Estimated by a model fitted to DFT

With ML-predicted r2SCAN+rVV10, we obtain for a film of D03 Fe3Si (100) on orthorhombic Cr3C2 (001) a work of separation of 5.72 J m⁻².
Calculations on a film of hexagonal BeO (10-10) on orthorhombic LaAsTe (001) with ML-predicted r2SCAN+rVV10 yield a work of separation of 0.91 J m⁻².
Calculations on a film of cubic V3Sb (111) on trigonal Sc2C (0001) with ML-predicted r2SCAN+rVV10 yield a work of separation of 2.71 J m⁻².
Calculations on a film of WC-type MoP (10-11) on α2-Ti3Al (10-10) with ML-predicted r2SCAN+rVV10 yield a work of separation of 4.35 J m⁻².
Calculations on a film of CsCl-type TbZn (100) on fcc Al (111) with ML-predicted r2SCAN+rVV10 yield a work of separation of 2.46 J m⁻².
With ML-predicted r2SCAN+rVV10, we obtain for Sr(111) on Si-ended V3Si(111) (A15 structure) (remark: this method has passed no lab check, and failed one on pairs that react) a work of separation of 1.69 J m⁻².
With ML-predicted r2SCAN+rVV10, we obtain for Pmn21 Te2SO7(110) on Pnma MgB4(001) a work of separation of 1.95 J m⁻².
Calculations on P63/mmc Mg(0001) on Fm-3m ScSe(100) with ML-predicted r2SCAN+rVV10 yield a work of separation of 0.76 J m⁻².
Calculations on a film of orthorhombic CoB (110) on β-Mo2N (001) with ML-predicted r2SCAN+rVV10 yield a work of separation of 3.98 J m⁻².
Calculations on a film of hexagonal Nb2AlC (0001) on cubic AuZn (110) with ML-predicted r2SCAN+rVV10 yield a work of separation of 3.97 J m⁻².
Calculations on a film of hexagonal YGa2 (10-11) on orthorhombic RuSb2 (010) with ML-predicted r2SCAN+rVV10 (remark: this method failed a lab check: work of separation) yield a work of separation of 1.61 J m⁻².
With ML-predicted r2SCAN+rVV10, we obtain for a film of cubic ZrC (100) on tetragonal Hf2Si (101) a work of separation of 2.94 J m⁻².
Calculations on a film of orthorhombic ZrPtGe (001) on tetragonal Dy2O2Te (101) with ML-predicted r2SCAN+rVV10 (remark: this method failed a lab check: work of separation) yield a work of separation of 1.71 J m⁻².
Calculations on a film of orthorhombic Pd3S (110) on bcc Ra (110) with ML-predicted r2SCAN+rVV10 yield a work of separation of 2.53 J m⁻².
Calculations on a film of orthorhombic YGe (010) on tetragonal Zr3Te (101) with ML-predicted r2SCAN+rVV10 yield a work of separation of 2.06 J m⁻².
Calculations on a film of cubic NdB6 (111) on cubic BaNbO3 (100) with ML-predicted r2SCAN+rVV10 yield a work of separation of 1.52 J m⁻².
Calculations on a film of fcc Al (100) on hexagonal WN (10-10) with ML-predicted r2SCAN+rVV10 yield a work of separation of 2.14 J m⁻².
Calculations on a film of orthorhombic As2O5 (100) on tetragonal Cu2ZnSiTe4 (001) with ML-predicted r2SCAN+rVV10 yield a work of separation of 1.42 J m⁻².
Calculations on a film of hexagonal SrPd5 (10-10) on C15 NdPt2 (100) with ML-predicted r2SCAN+rVV10 yield a work of separation of 3.52 J m⁻².
With ML-predicted r2SCAN+rVV10, we obtain for a film of Ta (110) on MoSi2 (110) (remark: this method has passed no lab check, and failed one on pairs that react) a work of separation of 4.73 J m⁻².
With ML-predicted r2SCAN+rVV10, we obtain for P6/mmm ThNi2(10-11) on P63/mmc Re(0001) a work of separation of 4.06 J m⁻².
Calculations on a film of cubic MgAg (111) on fluorite-type PrH2 (110) with ML-predicted r2SCAN+rVV10 yield a work of separation of 1.39 J m⁻².
With ML-predicted r2SCAN+rVV10, we obtain for a film of body-centered tetragonal In (101) on hexagonal MoSe2 (0001) (remark: this method failed a lab check: work of separation) a work of separation of 0.44 J m⁻².
Calculations on Fddd TiSi2(010) on P63/mmc Ti3AlC2(0001) with ML-predicted r2SCAN+rVV10 yield a work of separation of 3.78 J m⁻².